Machine-learning estimates

When Pb and Ir on each other's sites in GaIr3Pb8 (Imm2) (charge: 0) is calculated with ML-r2SCAN, the formation energy of a close antisite pair is 1.85 eV.

We ran ML-r2SCAN on the Cd_Hg + Hg_Cd antisite pair in ordered Hg0.8Cd0.2S (No. 119) (charge: 0) and found that its formation energy of a close antisite pair is -0.08 eV.

When the Ge_Si + Si_Ge antisite pair in Zn2SiGeN4 (No. 31) (charge: 0) is calculated with ML-r2SCAN, the formation energy of a close antisite pair is -0.01 eV.

When the Zr_C + C_Zr antisite pair in Zr3C2Sb2 (No. 166) (charge: 0) is calculated with ML-r2SCAN, the formation energy of a close antisite pair is 6.43 eV.

We ran ML-r2SCAN on Mo and As on each other's sites in Zn3Ni4MoAs4 (P-62m) (charge: 0) and found that its formation energy of a close antisite pair is 2.21 eV.

We ran ML-r2SCAN on the Te_Rb + Rb_Te antisite pair in ReRb2Te2As2 (No. 1) (charge: 0) and found that its formation energy of a close antisite pair is 2.26 eV.

When the I_H + H_I antisite pair in C6H16I2N2Pt (No. 15) (charge: 0) is calculated with ML-r2SCAN, the formation energy of a close antisite pair is 3.40 eV.

We ran ML-r2SCAN on the Hf_Ru + Ru_Hf antisite pair in Ru3MnHf4 (No. 123) (charge: 0) and found that its formation energy of a close antisite pair is 2.99 eV.